Predictions of a model fitted to DFT (not first-principles results):

barium pyrovanadate (space group #2)
functional: ML-r²SCAN+rVV10
mean lattice thermal conductivity with one isotope of each element at 300 K by the Boltzmann equation in r2SCAN: 1.2 W/(m K)

Rb2Ga5Te10As6 (space group #8)
functional: ML-r²SCAN+rVV10
mean lattice thermal conductivity with one isotope of each element at 300 K by the Boltzmann equation in r2SCAN: 0.4 W/(m K)

BaYAgSe3 (space group Cmcm)
functional: ML-r²SCAN+rVV10
mean lattice thermal conductivity with one isotope of each element at 300 K by the Boltzmann equation in r2SCAN: 1.8 W/(m K)

Na2SrHf3NpO11 (space group #84), at 300 kelvin
functional: ML-DFT-r2SCAN
isotopically pure lattice thermal conductivity: 2.8 W/(m K)

LuLaO3 (space group #167), temperature: 300
functional: ML-DFT-r2SCAN
mean lattice thermal conductivity with one isotope of each element at 300 K by the Boltzmann equation in r2SCAN: 2.3 W/(m K)

RbCuHfSe3 (space group #2), at 300 kelvin
functional: ML-r²SCAN+rVV10
isotopically pure lattice thermal conductivity: 1.5 W/(m K)

In2TeSeS (space group #9), at 300 kelvin
functional: ML-r²SCAN+rVV10
isotopically pure lattice thermal conductivity: 1.9 W/(m K)

Pr2US5 (space group #62)
functional: ML-r²SCAN+rVV10
mean lattice thermal conductivity with one isotope of each element at 300 K by the Boltzmann equation in r2SCAN: 2.5 W/(m K)

SrBeZnN2 (space group #193)
functional: ML-DFT-r2SCAN
mean lattice thermal conductivity with one isotope of each element at 300 K by the Boltzmann equation in r2SCAN: 11 W/(m K)

ClInF6 (space group #148), at 300 kelvin
functional: ML-DFT-r2SCAN
isotopically pure lattice thermal conductivity: 2.5 W/(m K)

RbGaSi7Te12 (space group #1), at 300 kelvin
functional: ML-DFT-r2SCAN
isotopically pure lattice thermal conductivity: 0.24 W/(m K)

LiDySe2 (space group #166), at 300 kelvin
functional: ML-DFT-r2SCAN
isotopically pure lattice thermal conductivity: 2.3 W/(m K)

Tl2Sn2Br9 (space group #146)
functional: ML-r²SCAN+rVV10
mean lattice thermal conductivity with one isotope of each element at 300 K by the Boltzmann equation in r2SCAN: 0.24 W/(m K)

Rb3In3Sb2Te12 (space group P-1), temperature: 300
functional: ML-r²SCAN+rVV10
mean lattice thermal conductivity with one isotope of each element at 300 K by the Boltzmann equation in r2SCAN: 0.32 W/(m K)

gadolinium metaborate (space group #146), at 300 kelvin
functional: ML-r²SCAN+U
isotopically pure lattice thermal conductivity: 10 W/(m K)

BaNiS2 (space group #63)
functional: ML-r²SCAN+rVV10
mean lattice thermal conductivity with one isotope of each element at 300 K by the Boltzmann equation in r2SCAN: 2.5 W/(m K)